Source of all values: a machine-learned model estimating the named method's output, not calculations or measurements. Some random noise has been added.

The binding energy Eb (neutral defects, positive = bound) obtained with estimated DFT-HSE06 for a nearest-neighbor O_{Ge}–Li_{Ge} pair in zinc-blende SiGe (ordered mixed crystal) is about 2.52 eV.
The estimated DFT-HSE06 data give the binding energy of the added interstitial for Ge containing an interstitial Fe atom attached to the dopant-decorated vacancy As3V (remark: all defects neutral) as about 2.82 eV.
For a complex of one vacancy and one Se on adjoining lattice sites in diamond cubic Si (Fd-3m) after capturing interstitial Na (remark: all defects neutral), the estimated DFT-HSE06 binding energy of the added interstitial is 2.6 eV.
According to estimated DFT-HSE06, the pairing energy for neutral pair from neutral constituents (positive if bound) for vanadium on the germanium site adjacent to hafnium on the silicon site in zinc-blende SiGe (F-43m, an ordered alloy) equals about 1.6 eV.
Method: estimated DFT-HSE06; property: binding energy (energy released on pairing) for neutral pair from neutral constituents; structure: the hafnium-hafnium pair (HfSi–HfSi) in diamond cubic Si; value: 2.1 eV.
In the estimated DFT-HSE06 description of a complex of a Zr atom occupying a Si lattice site and a Pt atom occupying a Ge lattice site in zincblende SiGe (ordered alloy), the pairing energy for neutral pair from neutral constituents (positive means attraction) is 1.2 eV.
For a system consisting of Ni on Ge's site next to Se on Si's site in zinc-blende SiGe (F-43m, an ordered alloy), the estimated DFT-HSE06 binding energy (positive if they attract) (between neutral defects) is 2.1 eV.
Question: For a pair made of a manganese atom occupying a silicon lattice site and silver at an interstitial site (Mn_Si–Ag_i) in zinc-blende Si0.5Ge0.5 (ordered alloy), what is the binding energy for neutral defects (positive if bound) in estimated DFT-HSE06? Answer: 1.8 eV.
We report the estimated DFT-HSE06 sequential binding energy (energy with which the preformed neutral cluster holds one further neutral interstitial) for a single B4V defect in Si with the Zr_i defect attached as 4.43 eV.
At the estimated DFT-HSE06 level, the binding energy of the complex (neutral defects, isolated defects minus complex) for In replacing Si adjacent to S in an interstitial position in zinc-blende Si₀.₅Ge₀.₅ (ordered mixed crystal) is about 0.8 eV.
With the estimated DFT-HSE06 functional, the interstitial binding energy (relative to the existing neutral cluster and a distant neutral interstitial, positive if bound) for the defect in diamond-cubic Ge made by adding a single vanadium interstitial to a vacancy whose nearest neighbours include two N works out to about 4.0 eV.
Method: estimated DFT-HSE06; property: interstitial trapping energy; structure: a monovacancy with two Sn substituted in its first shell in diamond cubic Si (Fd-3m) after capturing an extra Ta atom between lattice sites (remark: all defects neutral); value: 2.4 eV.
Estimated DFT-HSE06 puts the binding energy (positive if they attract) (between neutral defects) for vanadium in an interstitial position paired with Cr on a lattice site in diamond cubic silicon (Fd-3m) at 2.7 eV.
